Calculated results with some random noise added

With approximate HSE06, we obtain for one F atom in place of a host O atom and Ti occupying one Hf site side by side in hafnon, HfSiO4 a ε(-1/-3) referenced to the valence band edge of 6.53 eV. Calculations on Mg occupying one Zn site next to the In vacancy in InGaZnO4 (P2/m) (an ordered alloy) with approximate HSE06 (remark: the host may rearrange around Mg_Zn–v_In(0); Mg_Zn–v_In(-2) can rearrange into a lower defect; Mg_Zn–v_In can rearrange into a lower defect) yield a location of ε(0/-2) above the valence band edge of 1.42 eV. Calculations on a Ca_Zr substitution paired with Y on the Zr site in monoclinic ZrO2 with approximate HSE06 (remark: the host may rearrange around Ca_Zr–Y_Zr(0); the host may rearrange around Ca_Zr–Y_Zr(-1)) yield a ε(0/-1) − E_V of 0.34 eV. With approximate HSE06, we obtain for one Mg atom in place of a host Hf atom in the first coordination shell of Mg occupying one Hf site in monoclinic HfO2 (P21/c) (remark: the host may rearrange around Mg_Hf–Mg_Hf(-1)) an energy of the -1/-2 transition above the valence band top of 1.68 eV. With approximate HSE06, we obtain for the Be_Ga-V_Ga complex in hexagonal GaN (remark: Be_Ga–v_Ga(+2) can rearrange into a lower defect; the host may rearrange around Be_Ga–v_Ga(+2); Be_Ga–v_Ga(+1) can rearrange into a lower defect; the host may rearrange around Be_Ga–v_Ga(+1); Be_Ga–v_Ga can rearrange into a lower defect) a ε(+2/+1) above the valence band maximum of 0.47 eV. Calculations on the N_As-H_i pair in zinc-blende GaAs (F-43m) with approximate HSE06 (remark: the host may rearrange around N_As–H_i(-1)) yield a transition level above valence band (0/-1) of 0.85 eV. With approximate HSE06, we obtain for a nearest-neighbor pair of a H_i interstitial and a vacant boron site in bulk hexagonal BN a ε(-1/-2) referenced to the valence band edge of 4.17 eV. Calculations on C at an O site in rutile SnO2 with approximate HSE06 yield a transition level above valence band (+2/-1) of 2.5 eV. Calculations on the H interstitial directly beside F on the O sublattice in β-Ga2O3 with approximate HSE06 yield a E(+2/0) − E_VBM of 3.73 eV. With approximate HSE06, we obtain for one C atom in place of a host Si atom directly beside substitutional As on the Si site in α-quartz SiO2 (P3221) (remark: the host may rearrange around As_Si–C_Si(-1)) a ε(+1/-1) referenced to the valence band edge of 4.56 eV. With approximate HSE06, we obtain for K on Sn's site next to a vacancy of O in α-SnO (P4/nmm) (remark: at or just beyond a band edge in HSE06) a E(+1/-1) − E_VBM of 0.63 eV. Calculations on the S-on-N substitution with the C_N substitutional defect as its nearest neighbour in wurtzite AlN with approximate HSE06 yield a transition level for +1/0 relative to the VBM of 1.01 eV. With approximate HSE06, we obtain for Sn substituting for Zn in wurtzite ZnO (P63mc) a position of the +2/+1 level above the VBM of 2.34 eV. With approximate HSE06, we obtain for substitutional Zn on the In sublattice paired with Zr at an In site in bixbyite In2O3 a +1/0 ionization level above the VBM of 0.41 eV. Calculations on a vacancy on the Si sublattice directly beside Mg on the Si sublattice in 4H-SiC (P63mc) with approximate HSE06 (remark: Mg_Si–v_Si(0) can rearrange into a lower defect; Mg_Si–v_Si can rearrange into a lower defect) yield a ε(+1/0) − E_V of 0.38 eV. With approximate HSE06, we obtain for the nearest-neighbour configuration of a vacancy left by a missing In atom and substitutional Si on the In site in CuAu-I ordered InGaAs2 (an ordered alloy) a 0/-1 ionization level above the VBM of 0.27 eV. With approximate HSE06, we obtain for one P atom in place of a host Te atom adjacent to the As-on-Te substitution in zinc-blende CdTe (remark: a lower state of As_Te–P_Te(+1) may be missing) a +1/-2 charge-state transition energy above the VBM of -0.17 eV. With approximate HSE06, we obtain for O at a P site paired with Si at an In site in zinc-blende InP a position of the +2/0 level above the VBM of 0.5 eV. With approximate HSE06, we obtain for the 1NN complex of a single H interstitial with substitutional N on the Ge site in diamond-cubic Ge (Fd-3m) (remark: at or just beyond a band edge in HSE06) a transition level above valence band (+1/0) of 0.16 eV. With approximate HSE06, we obtain for a complex of the O_N substitutional defect and a single O atom replacing N at nearest-neighbour separation in Si2N2O (Cmc21) (remark: the host may rearrange around O_N–O_N(-1)) a ε(-1/-2) above the valence band maximum of 4.94 eV. Calculations on F on O's site next to a vacancy of Zr in zircon, ZrSiO4 with approximate HSE06 (remark: the host may rearrange around F_O–v_Zr(+1)) yield a transition level above valence band (+1/-1) of 1.6 eV. Calculations on Sn on Al's site in α-Al2O3 (R-3c) with approximate HSE06 yield a E(+1/-1) − E_VBM of 5.59 eV. Calculations on the Cl_S-Ti_Mo pair in 2H-MoS2 (P63/mmc) with approximate HSE06 yield a transition level above valence band (0/-1) of 0.57 eV. With approximate HSE06, we obtain for the Mo-on-W substitution and one C atom in place of a host S atom side by side in tungstenite (WS2) (P63/mmc) a ε(0/-1) above the valence band maximum of 1.16 eV.